Calculated results with some random noise added

compound	space group	case	theory	remark	result
β-Si3N4	P63/m	C on Si's site next to Ti on Si's site	approximate HSE06	-	+1/0 thermodynamic level below the CBM 5.31 eV
bixbyite Y2O3	-	Ge_Y-Hf_Y complex	approximate HSE06	-	0/-1 thermodynamic level below the CBM 0.67 eV
wurtzite ZnO	-	F on O's site next to In on Zn's site	approximate HSE06	-	distance of the +2/0 level below the conduction band 0.52 eV
rutile SnO2	P42/mnm	Ga on Sn's site next to a vacancy of O	approximate HSE06	at or just beyond a band edge in HSE06	transition level below conduction band (+1/0) -0.15 eV
hexagonal La2O3	-	Ge on La's site next to N on O's site	approximate HSE06	the host may rearrange around Ge_La–N_O(-2); some electrons of Ge_La–N_O(-4) may be the host's own	transition level below conduction band (-2/-4) 0.64 eV
zircon-type HfSiO4	-	Al on Si's site next to P on Si's site	approximate HSE06	Al_Si–P_Si(-2) has rearranged away from the named sites	charge transition level (0/-2) below the conduction band minimum 1.35 eV